Predictions of a model fitted to DFT:

Task: estimate the ML-DFT-r2SCAN result for LuMn2MoP2N2 (space group P1, No. 1).
Answer: formation energy -0.89 eV per atom

Q: What does ML-r2SCAN+rVV10 give for Cu2Sn2O5 (space group P4/mmm, No. 123)?
A: The bulk modulus is 136 GPa.

Q: What does ML-r2SCAN+rVV10 give for Sr3Cu2Sb6Au (space group P4mm)?
A: The shear modulus is 24.1 GPa.

Task: estimate the ML-r2SCAN+rVV10 result for a-Mg30Sn18Se52 (remark: a learned potential made the glass).
Answer: Young's modulus 37.5 GPa

Q: What does ML-DFT-r2SCAN give for KRaSc2O6 (space group I-42m, No. 121)?
A: The formation energy is -2.66 eV per atom.

Q: What does ML-r2SCAN, quasi-harmonic to first order give for V4Cr3Si6W2 (space group P4/mbm, No. 127)?
A: The mean linear thermal expansion at 300 K by r2SCAN is 8.0 10⁻⁶/K.

Task: estimate the ML-r2SCAN+rVV10 result for P-3m1 Ta2C(10-10) on P42/mnm FeF2(001) (remark: this method failed a lab check).
Answer: work of separation 2.84 J/m²

Q: What does ML-DFT-r2SCAN give for Pd and C on each other's sites in CPd (space group Pmma) (charge: 0)?
A: The energy to exchange two nearby atoms is 3.45 eV.

Task: estimate the ML-r2SCAN with HSE06 band edges result for the AuZn/Ge (111) contact (remark: this method failed a lab check).
Answer: electron barrier 0.71 eV

Task: estimate the ML-DFT-r2SCAN result for W2Mn4Fe8Si4Bi5 (space group Cmmm, No. 65).
Answer: formation energy 0.07 eV per atom

Q: What does ML-r2SCAN+rVV10 give for monolayer InSe on PtTe?
A: The unrelaxed work of separation is 0.31 J/m².

Task: estimate the ML-r2SCAN+rVV10 result for Hf4Mn5Pt5Rh6O30(10-1) (space group Pm, No. 6).
Answer: ionization energy 4.93 eV